Values estimated by a neural network for real and hypothetical materials (not simulated directly)

crystal, space group, method, vibrational free energy (50 K) [meV/atom]
NaCdAu3(CN)6, P-31m, ML-r²SCAN, 86
ScGe7N8, Fm-3m, ML-r²SCAN, 67
Ta28Ti7Be3Nb28N, P1, ML-r²SCAN, 29
LaSeO4, C2, ML-r²SCAN, 64
NaNb3O5F6, C2/c, ML-r²SCAN, 60
CuPtCrO4, P4122, ML-r²SCAN, 68
Han blue (BaCuSi4O10), P4/ncc, ML-r²SCAN, 90
Dy5As2Se8, P-3m1, ML-r2SCAN+rVV10, 23
Ca4Nb2O9, P-3c1, ML-r2SCAN+U, 64
Fe3Ni, Immm, ML-r²SCAN, 40
NiCr3(TlO3)4, P21/m, ML-r2SCAN+U, 61
CoIn4B2O10, P21/c, ML-r2SCAN+U, 81